Task: estimate the ML model of a dielectric-dependent hybrid + SOC result for β-Sc0.25Ga1.75O3/β-Al0.75In0.5Ga0.75O3 on β-Al0.5Ga1.5O3(010) (remark: this method failed a lab check).
Answer: CBM of β-Al$_{0.75}$In$_{0.5}$Ga$_{0.75}$O$_3$ relative to β-Sc$_{0.25}$Ga$_{1.75}$O$_3$ -0.39 eV

Q: What does an ML model of a dielectric-dependent hybrid + SOC give for sodium antimonate/NaNb$_x$Sb$_{1-x}$O$_3$ (x = 0.75), (001) orientation, at the in-plane lattice constant of NaSbO$_3$ (remark: this method failed a lab check)?
A: The CBM of NaNb$_{0.75}$Sb$_{0.25}$O$_3$ relative to NaSbO$_3$ is 0.65 eV.

Task: estimate the ML model of a dielectric-dependent hybrid + SOC result for Ba$_x$Sr$_{1-x}$HfO$_3$ (x = 0.5)/lanthanum scandate, (001) orientation, at the in-plane lattice constant of SrTiO$_3$ (remark: this method failed a lab check).
Answer: CBM of LaScO$_3$ relative to Ba$_{0.5}$Sr$_{0.5}$HfO$_3$ 0.76 eV

Q: What does an ML model of a dielectric-dependent hybrid + SOC give for NaTaO3/SrSn0.5Ti0.5O3 on La0.5Y0.5ScO3(001) (remark: this method failed a lab check)?
A: The CBM of SrSn$_{0.5}$Ti$_{0.5}$O$_3$ relative to NaTaO$_3$ is 0.86 eV.

Q: What does an ML model of a dielectric-dependent hybrid + SOC give for SrHf$_x$Sn$_{1-x}$O$_3$ (x = 0.75)/lead hafnate, (001) orientation, at the in-plane lattice constant of LaAl$_{0.75}$Lu$_{0.25}$O$_3$ (remark: this method failed a lab check)?
A: The CBM of PbHfO$_3$ relative to SrHf$_{0.75}$Sn$_{0.25}$O$_3$ is -2.11 eV.

Q: What does an ML model of a dielectric-dependent hybrid + SOC give for Sr$_x$Ca$_{1-x}$ZrO$_3$ (x = 0.5)/strontium stannate, (001) orientation, at the in-plane lattice constant of Ba$_{0.5}$Sr$_{0.5}$HfO$_3$ (remark: this method failed a lab check)?
A: The CBM of SrSnO$_3$ relative to Sr$_{0.5}$Ca$_{0.5}$ZrO$_3$ is -2.06 eV.

Q: What does an ML model of a dielectric-dependent hybrid + SOC give for lead titanate/PbTi$_x$Ge$_{1-x}$O$_3$ (x = 0.25), (001) orientation, at the in-plane lattice constant of PbHf$_{0.75}$Sn$_{0.25}$O$_3$ (remark: this method failed a lab check)?
A: The CBM of PbTi$_{0.25}$Ge$_{0.75}$O$_3$ relative to PbTiO$_3$ is -0.13 eV.

Task: estimate the ML model of a dielectric-dependent hybrid + SOC result for PbZr$_x$Ti$_{1-x}$O$_3$ (x = 0.75)/lanthanum indate, (001) orientation, at the in-plane lattice constant of BaZrO$_3$ (remark: this method failed a lab check).
Answer: CBM of LaInO$_3$ relative to PbZr$_{0.75}$Ti$_{0.25}$O$_3$ 0.73 eV

Q: What does an ML model of a dielectric-dependent hybrid + SOC give for Ba0.5Sr0.5TiO3/La0.5Y0.5Al0.25Sc0.75O3 on NdGaO3(001) (remark: this method failed a lab check)?
A: The CBM of La$_{0.5}$Y$_{0.5}$Al$_{0.25}$Sc$_{0.75}$O$_3$ relative to Ba$_{0.5}$Sr$_{0.5}$TiO$_3$ is 2.90 eV.

Q: What does an ML model of a dielectric-dependent hybrid + SOC give for β-Al$_{0.75}$In$_{0.5}$Ga$_{0.75}$O$_3$/β-(Al$_x$Ga$_{1-x}$)$_2$O$_3$ (x = 0.75), (010) orientation, at the in-plane lattice constant of β-Al$_{0.25}$Ga$_{1.75}$O$_3$ (remark: this method failed a lab check)?
A: The CBM of β-Al$_{1.5}$Ga$_{0.5}$O$_3$ relative to β-Al$_{0.75}$In$_{0.5}$Ga$_{0.75}$O$_3$ is 1.59 eV.

Task: estimate the ML model of a dielectric-dependent hybrid + SOC result for β-Al1.25Ga0.75O3/β-Al0.75In0.25GaO3 on β-Ga2O3(001) (remark: this method failed a lab check).
Answer: CBM of β-Al$_{0.75}$In$_{0.25}$GaO$_3$ relative to β-Al$_{1.25}$Ga$_{0.75}$O$_3$ -0.66 eV

Task: estimate the ML model of a dielectric-dependent hybrid + SOC result for β-Al1.5In0.5O3/β-AlIn0.5Ga0.5O3 on β-Ga2O3(−201) (remark: this method failed a lab check).
Answer: CBM of β-AlIn$_{0.5}$Ga$_{0.5}$O$_3$ relative to β-Al$_{1.5}$In$_{0.5}$O$_3$ -0.71 eV

Task: estimate the ML model of a dielectric-dependent hybrid + SOC result for barium titanate/Y$_x$Bi$_{1-x}$ScO$_3$ (x = 0.5), (001) orientation, at the in-plane lattice constant of NdGaO$_3$ (remark: this method failed a lab check).
Answer: CBM of Y$_{0.5}$Bi$_{0.5}$ScO$_3$ relative to BaTiO$_3$ 1.80 eV

Q: What does an ML model of a dielectric-dependent hybrid + SOC give for β-(In$_x$Ga$_{1-x}$)$_2$O$_3$ (x = 0.25)/β-Ga$_2$O$_3$, (010) orientation, at the in-plane lattice constant of β-Al$_{0.25}$In$_{0.25}$Ga$_{1.5}$O$_3$ (remark: this method failed a lab check)?
A: The CBM of β-Ga$_2$O$_3$ relative to β-In$_{0.5}$Ga$_{1.5}$O$_3$ is 0.43 eV.

Q: What does an ML model of a dielectric-dependent hybrid + SOC give for barium stannate/barium germanate, (001) orientation, at the in-plane lattice constant of PbHf$_{0.25}$Ti$_{0.75}$O$_3$ (remark: this method failed a lab check)?
A: The CBM of BaGeO$_3$ relative to BaSnO$_3$ is -1.32 eV.

Task: estimate the ML model of a dielectric-dependent hybrid + SOC result for potassium niobate/YLuO$_3$, (001) orientation, at the in-plane lattice constant of GdScO$_3$ (remark: this method failed a lab check).
Answer: CBM of YLuO$_3$ relative to KNbO$_3$ 3.85 eV